ML-r2SCAN shifted to the HSE06 gap + SOC predicts that Tb3ReO7 (No. 38) has a refractive index at 589 nm of 2.27.

ML-r2SCAN+rVV10 shifted to the HSE06 gap predicts that Cs3LaY2Te6 (No. 12) has a birefringence at long wavelengths of 0.111.

ML-r2SCAN shifted to the HSE06 gap gives MgTi3O8 (No. 15) a birefringence at 589 nm of 0.169.

ML-r2SCAN+rVV10 predicts that Si47C53 glass (ρ = 2.303 g/cm³) (remark: a learned potential made the glass; the potential biases the coordination) has a mean coordination of 3.7.

ML-DFT-r2SCAN gives Sc2Pt2Au (No. 127) a formation energy with spin-orbit coupling of -1.11 eV/atom.

ML-r2SCAN+U predicts that BaCr10O15 (No. 64) has an elastic constant (C12) of 108 GPa.

ML-DFT-r2SCAN predicts that Ba2Ca2La3YPt6 (No. 25) has a states at Fermi level of 0.584 per eV per atom.

ML-DFT-r2SCAN predicts that ordered Ba0.375Sr0.5Ca0.125LaSn2 (No. 166) has a density of 5.94 g/cm³.